Crystal  Case  Method  E_surf [J/m^2]
schafarzikite-type MnSb₂O₄  (100) face  ML-r2SCAN meta-GGA  0.43